crystal & space group & method & remark & lower limit of lattice thermal conductivity [W/mK] \\
\hline
HgZnMgGeAs$_{8}$ & P-31c & ML-r2SCAN & - & 0.494 \\
Au$_{3}$Pd$_{4}$Ca & Pmma & ML-r2SCAN & probably metallic, and in good metals electrons carry most of the heat & 0.608 \\
Cd$_{2}$ZnIr$_{2}$RhY$_{3}$ & Amm2 & ML-r2SCAN & probably metallic, and in good metals electrons carry most of the heat & 0.601 \\
Pt$_{3}$FRh$_{4}$ & I4/mmm & ML-r2SCAN & probably metallic, and in good metals electrons carry most of the heat & 0.90 \\
Zr2Ni2Pb & Cmmm & ML-r2SCAN & probably metallic, and in good metals electrons carry most of the heat & 0.751 \\
CuBa$_{3}$Sb$_{2}$O$_{9}$ & Cc & ML-r2SCAN+U & - & 1.06 \\
MnCrY$_{2}$Si$_{2}$N & Cm & ML-r2SCAN & probably metallic, and in good metals electrons carry most of the heat & 1.22 \\
IrNiHfLa & F-43m & ML-r2SCAN & probably metallic, and in good metals electrons carry most of the heat & 0.487 \\
Ag$_{5}$CuBa$_{4}$ & P4/mmm & ML-r2SCAN & probably metallic, and in good metals electrons carry most of the heat & 0.325 \\
ZnY$_{3}$Si$_{3}$ & Pbam & ML-r2SCAN & probably metallic, and in good metals electrons carry most of the heat & 0.99 \\
Gd4SiGa & F-43m & ML-r2SCAN & probably metallic, and in good metals electrons carry most of the heat & 0.480 \\
Al$_{3}$Zr$_{12}$La$_{2}$Te$_{26}$ & P422 & ML-r2SCAN+rVV10 & probably metallic, and in good metals electrons carry most of the heat & 0.451 \\
Y₂MnBi₂SbTe₆ & Imma & ML-r2SCAN+rVV10 & - & 0.398 \\
HgPtTh & P-6m2 & ML-r2SCAN & probably metallic, and in good metals electrons carry most of the heat & 0.418 \\
Ba3CaCuP3O12F & P-1 & ML-r2SCAN & - & 0.97 \\
MoCrIr4 & Amm2 & ML-r2SCAN & probably metallic, and in good metals electrons carry most of the heat & 1.13 \\